Approximate values: calculated results with some random noise added.

Turning to Ag in Cu at 450 K, the approximate r2SCAN meta-GGA free energy of segregation to grain boundaries amounts to -0.41 eV.
Using approximate r2SCAN meta-GGA, we find that the free energy of segregation to grain boundaries for Ta alloyed with Cd (T = 550 K) is -0.62 eV.
Based on approximate r2SCAN meta-GGA, the free energy of segregation to grain boundaries for Cu alloyed with Ir (T = 750 K) is estimated at about -0.13 eV.
Within approximate r2SCAN meta-GGA, the free energy of segregation to grain boundaries for Co alloyed with Tc (T = 400 K) comes to about -0.1 eV.
Applied to Ag alloyed with Ga (T = 900 K), approximate r2SCAN meta-GGA gives the free energy of segregation to grain boundaries as about -0.23 eV.
Our approximate r2SCAN meta-GGA estimate of the free energy of segregation to grain boundaries for O-doped hcp-Co at 450 K is about -0.5 eV.
Estimated free energy of segregation to grain boundaries for Ir alloyed with Ni (T = 850 K) (approximate r2SCAN meta-GGA): about -0.3 eV.
Approximate r2SCAN meta-GGA free energy of segregation to grain boundaries for Rh in W at 500 K: about -1.57 eV.
Method: approximate r2SCAN meta-GGA; property: free energy of segregation to grain boundaries; structure: Au alloyed with Pb (T = 650 K); value: -0.60 eV.
For Ba-doped hcp-Co at 600 K, the free energy of segregation to grain boundaries at the approximate r2SCAN meta-GGA level of theory is -1.15 eV.
Using approximate r2SCAN meta-GGA, we find that the free energy of segregation to grain boundaries for W alloyed with Hf (T = 900 K) is about -0.52 eV.
Approximate r2SCAN meta-GGA | Co alloyed with Zr (T = 450 K) | free energy of segregation to grain boundaries | -1.0 eV
